non-crystalline Al0.62Si0.29Ti0.09O1.69 was studied in ML-r2SCAN+rVV10 (remark: a learned potential made the glass), where its density equals 2.95 g/cm³.
amorphous As5Ge3S92 was studied in ML-r2SCAN+rVV10 (remark: a learned potential made the glass), where its density equals 2.17 g/cm³.
Within ML-r2SCAN+rVV10, non-crystalline SiAlOxNy (Si:Al = 86:14, O:N = 58:42) (remark: a learned potential made the glass) is found to have a density of 2.73 g/cm³.
Within ML-r2SCAN+rVV10, non-crystalline Ge0.46Si0.54 (remark: a learned potential made the glass) is found to have a density of 4.43 g/cm³.
non-crystalline Al0.62Hf0.27Ti0.11O1.69 was studied in ML-r2SCAN+rVV10 (remark: a learned potential made the glass), where its density equals 5.37 g/cm³.
non-crystalline Si0.87Al0.09La0.04O1.935 was studied in ML-r2SCAN+rVV10 (remark: a learned potential made the glass), where its density equals 2.43 g/cm³.
non-crystalline Zn0.73Ga0.19In0.08O1.13 was studied in ML-r2SCAN+rVV10 (remark: a learned potential made the glass), where its density equals 5.58 g/cm³.
Within ML-r2SCAN+rVV10, non-crystalline Lu0.88La0.12O1.5 (remark: a learned potential made the glass) is found to have a density of 8.84 g/cm³.